Surrogate-model predictions

1. orthorhombic SrZrO3 (001) on top of trigonal GeO2 (10-11): ML-r2SCAN+rVV10 interfacial work of separation 1.93 J/m^2